Surrogate-model predictions

Calculations on Co(0001)/Mo5Si3(101) with ML-r²SCAN+rVV10 (remark: this method has passed no lab check, and failed one on pairs that react) yield a separation work of 4.1 J m⁻².
With ML-r²SCAN+rVV10, we obtain for a film of Pd2Ge(11-21) on TiW(110) [bcc (110)] an ideal work of separation (W_sep) of 3.97 J m⁻².
Calculations on Sr(001)/HfSi(111) with ML-r²SCAN+rVV10 (remark: this method has passed no lab check, and failed one on pairs that react) yield a separation work of 1.52 J m⁻².
With ML-r²SCAN+rVV10, we obtain for Cmcm CaAg(001) on P-62m TaN(10-10) an ideal work of separation (W_sep) of 2.65 J m⁻².
Calculations on R-3m PdCoO2(01-12) on Pna21 BeSiN2(010) with ML-r²SCAN+rVV10 (remark: this method failed a lab check: work of separation) yield an ideal work of separation (W_sep) of 1.64 J m⁻².
Calculations on a film of Ba2SnO4(001) on ZnAl2O4(100) with ML-r²SCAN+rVV10 yield an ideal work of separation (W_sep) of 1.48 J m⁻².
With ML-r²SCAN+rVV10, we obtain for a film of TiW(100) [bcc (100)] on VNi3(101) an ideal work of separation (W_sep) of 5.32 J m⁻².
With ML-r²SCAN+rVV10, we obtain for Im-3m W(110) on Fm-3m Al(100) an ideal work of separation (W_sep) of 4.36 J m⁻².
Calculations on a film of hexagonal C(0001) on Fe(110) with ML-r²SCAN+rVV10 yield an ideal work of separation (W_sep) of 0.8 J m⁻².
Calculations on P63/mmc PtSb(10-11) on I-42d AgInS2(110) with ML-r²SCAN+rVV10 (remark: this method failed a lab check: work of separation) yield an ideal work of separation (W_sep) of 1.1 J m⁻².
With ML-r²SCAN+rVV10, we obtain for a film of Nb3Au(110) on PtGe2(010) an ideal work of separation (W_sep) of 3.44 J m⁻².
Calculations on I4/mcm Ir3Si(101) on P63/mmc Ru(10-11) with ML-r²SCAN+rVV10 yield an ideal work of separation (W_sep) of 5.52 J m⁻².